Estimates for ideal, clean interfaces

With surrogate r²SCAN+rVV10, we obtain for the YbIn(111)/bcc W(110) interface a work per unit area to separate the interface into two free surfaces of 3 J m-2. Calculations on AgMg(110) on BN(110) (zinc blende structure) with surrogate r²SCAN+rVV10 (remark: this method failed its lab check) yield a reversible work per unit area to separate the interface into two free surfaces of 1 J m-2. With surrogate r²SCAN+rVV10, we obtain for the ScB2(0001)/hexagonal MoTe2(0001) interface (remark: this method failed a lab check: work of separation) a work per unit area to separate the interface into two free surfaces of 1.5 J m-2. With surrogate r²SCAN+rVV10, we obtain for the Ca2Sn(100)/YVO4(110) interface a work per unit area to separate the interface into two free surfaces of 1 J m-2. Calculations on the TiO2(100) [P42/mnm]/LiO(10-12) interface with surrogate r²SCAN+rVV10 yield a work per unit area to separate the interface into two free surfaces of 1.8 J m-2. Calculations on the TaAs2(10-1)/PdGa(100) interface with surrogate r²SCAN+rVV10 yield a work per unit area to separate the interface into two free surfaces of 1.5 J m-2. With surrogate r²SCAN+rVV10, we obtain for Fm-3m ThN(100) on R-3c InF3(10-14) (remark: this method failed a lab check: work of separation) a work per unit area to separate the interface into two free surfaces of 4 J m-2. Calculations on F-43m CdSe(100) on Pm-3m BaSnO3(100) with surrogate r²SCAN+rVV10 yield a work per unit area to separate the interface into two free surfaces of 1.2 J m-2. Calculations on the VH2(111)/LaInO3(110) interface with surrogate r²SCAN+rVV10 (remark: this method failed a lab check: work of separation) yield a work per unit area to separate the interface into two free surfaces of 1.3 J m-2. With surrogate r²SCAN+rVV10, we obtain for Fe(110)/CaTiO3(100) (orthorhombic perovskite type) (remark: this method failed a lab check: a work of adhesion's change between two substrates) a reversible work per unit area to separate the interface into two free surfaces of 1.6 J m-2. With surrogate r²SCAN+rVV10, we obtain for Pm-3m Pd3Sn(111) on Pbcn MgNb2O6(100) (remark: this method failed a lab check: work of separation) a work per unit area to separate the interface into two free surfaces of 1 J m-2. Calculations on the ScS(100)/CuBSe2(101) interface with surrogate r²SCAN+rVV10 (remark: this method failed a lab check: work of separation) yield a work per unit area to separate the interface into two free surfaces of 0.7 J m-2. Calculations on the P2O5(100)/HfGeTe4(010) interface with surrogate r²SCAN+rVV10 yield a work per unit area to separate the interface into two free surfaces of 0.1 J m-2. Calculations on the NbSe2(0001)/TaB(010) interface with surrogate r²SCAN+rVV10 yield a work per unit area to separate the interface into two free surfaces of 2.8 J m-2. With surrogate r²SCAN+rVV10, we obtain for the NiSi2(111)/BAs(111)B interface (remark: this method failed a lab check: work of separation) a work per unit area to separate the interface into two free surfaces of 1.8 J m-2. With surrogate r²SCAN+rVV10, we obtain for P-3m1 PtTe2(0001) on P-3m1 CaO2H2(0001) (remark: this method failed a lab check: work of separation) a work per unit area to separate the interface into two free surfaces of 0.2 J m-2. Calculations on the cubic C(111)/GeSb2Te4(0001) interface with surrogate r²SCAN+rVV10 yield a work per unit area to separate the interface into two free surfaces of 1.1 J m-2. Calculations on the hexagonal Co(10-11)/SiO2(101) [I-42d] interface with surrogate r²SCAN+rVV10 (remark: this method failed a lab check: work of separation) yield a work per unit area to separate the interface into two free surfaces of 2.1 J m-2. With surrogate r²SCAN+rVV10, we obtain for the 1T'-MoTe2(001)/TiRu(110) interface a work per unit area to separate the interface into two free surfaces of 1.9 J m-2. With surrogate r²SCAN+rVV10, we obtain for the TiGe2(111)/Si2N2O(110) interface (remark: this method failed a lab check: work of separation) a work per unit area to separate the interface into two free surfaces of 1.4 J m-2. Calculations on the TaN(11-20) [P-6m2]/InP(110) interface with surrogate r²SCAN+rVV10 (remark: this method failed a lab check: work of separation) yield a work per unit area to separate the interface into two free surfaces of 1.8 J m-2. With surrogate r²SCAN+rVV10, we obtain for Ir(111)/MgSiN2(100) (β-NaFeO2 type) (remark: this method failed its lab check) a reversible work per unit area to separate the interface into two free surfaces of 2.5 J m-2. Calculations on Ce(111)/Ni2Si(210) (Co2Si type) with surrogate r²SCAN+rVV10 (remark: this method has passed no lab check, and failed one on pairs that react) yield a reversible work per unit area to separate the interface into two free surfaces of 3.2 J m-2. Calculations on RuAl(110) on MoSi-ended Mo3Si(001) (A15 structure) with surrogate r²SCAN+rVV10 (remark: this method has passed no lab check, and failed one on pairs that react) yield a reversible work per unit area to separate the interface into two free surfaces of 4.4 J m-2.